# ML estimates

ML-r²SCAN predicts that orthorhombic CaSrAuIn (space group Amm2, no. 38) has a reflectivity at 550 nm of 54.5 %.
ML-r²SCAN gives TiFeRu6 (space group P4/mmm) a reflectivity at 633 nm of 70.7 %.
ML-r²SCAN predicts that CdIn5SbAs4S5 (space group C2221) (at 300 K) has a median group velocity of heat-carrying phonons of 1.76 km s⁻¹.
ML-r²SCAN predicts that rhombohedral Ir$_6$Pd$_2$Bi$_3$S$_2$ (space group R$\bar{3}$m, no. 166) has a mass density of 14.3 g/cm3.